ML estimates (not simulated directly).

Compound  Symmetry  Functional  Im ε$_{inter}$ at ħω = 5 eV
Y$_{3}$VFe$_{8}$  R3m  ML-r2SCAN  7.32
HfNiCrIn  R3  ML-r2SCAN  9.8
Ba$_{2}$PtC$_{2}$  I4/mmm  ML-r2SCAN  4.24
Ba2ErMnO6  Fm-3m  ML-r2SCAN  2.73
Ta$_{3}$Co$_{2}$Ru$_{2}$Au  Pmmm  ML-r2SCAN  13.1
AgMg$_{2}$Al$_{2}$  R$\bar{3}$m  ML-r2SCAN  1.66
Tm$_{3}$Au$_{2}$Sn$_{3}$  R3m  ML-r2SCAN  7.79
Pd$_{3}$PtSb$_{4}$  P2/m  ML-r2SCAN  7.22
La$_{2}$Au$_{6}$Sc  C2/m  ML-r2SCAN  8.5
RbLiCaCu$_{2}$NiAs$_{3}$  Pm  ML-r2SCAN  6.91
MgZrAl6  C2/m  ML-r2SCAN  6.64
Zr2AuZn3  Fmmm  ML-r2SCAN  10.2
Sr$_{2}$Ca$_{4}$Ni$_{3}$As$_{9}$  Cmcm  ML-r2SCAN+rVV10  7.48
SrZnCo8As2PdPt4  P4/mmm  ML-r2SCAN  6.83
ordered Ag$_{3}$Al$_{0.75}$Ga$_{0.25}$  Pnma  ML-r2SCAN  3.60
La$_{3}$Y$_{4}$Hf$_{2}$C$_{3}$S  Amm2  ML-r2SCAN  6.45
La$_{2}$Zr$_{2}$Ga$_{2}$O  I$\bar{4}$m2  ML-r2SCAN  7.32
Cu$_{3}$TaCo$_{4}$  Pmmm  ML-r2SCAN  8.18
Li2In7Ge8Sb5  R-3c  ML-r2SCAN+rVV10  8.13
Ca$_{2}$Si$_{3}$Au$_{4}$  Fmmm  ML-r2SCAN  5.91
HfCu$_{4}$Al$_{8}$  I4/mmm  ML-r2SCAN  7.52
Sc$_{6}$Ga$_{2}$Cu$_{2}$MoRu$_{2}$  P3m1  ML-r2SCAN  9.4
Zr3Sc3AlBi2  #6  ML-r2SCAN  9.2
Zr$_{4}$SnSe$_{5}$  P2/m  ML-r2SCAN+rVV10  8.45
Hf$_{2}$PdIrCu$_{2}$Al$_{3}$  Amm2  ML-r2SCAN  9.7
SrIrSi$_{6}$  P4/mmm  ML-r2SCAN  10.4
RbCo16Sn2  P-62m  ML-r2SCAN  4.63
Ni2PdAl  I4/mmm  ML-r2SCAN  6.25
Li2FePd3O8  Imm2  ML-r2SCAN  4.48
ScRuPtAl  P4mm  ML-r2SCAN  12.1
NiCuSb  F$\bar{4}$3m  ML-r2SCAN  7.79
Fe3Co4Si  R-3m  ML-r2SCAN  6.10